Please note that all values here are machine-learned estimates of the indicated method's results, not actual calculations or measurements. Some random noise has been added.

Density functional theory with estimated HSE06 puts the binding energy for a complex of an extra Mo atom between lattice sites and substitutional Ba on the Al site at nearest-neighbour separation in LaAlO3 (R-3c) (remark: all defects neutral) at about 4.19 eV.
For a pair of adjacent defects in SnO2 comprising a vacancy left by a missing O atom and substitutional La on the Sn site, the estimated HSE06 association energy (energy released on pairing, with all species neutral) is 2.64 eV.
With estimated HSE06, the pairwise binding energy for an extra Ag atom between lattice sites next to one Au atom in an interstitial position in SrTiO3 (remark: all defects neutral) is about 2.0 eV.
Going by estimated HSE06, the binding energy for one Ta atom adsorbed on the sheet immediately neighbouring the O_Mo substitutional defect in monolayer MoTe2 (remark: all defects neutral) should be 3.3 eV.
The estimated HSE06 number for the pair binding energy (neutral charge states, negative if unbound) of one Co atom in an interstitial position next to C at a site normally held by Al in wurtzite AlN is about 3.2 eV.
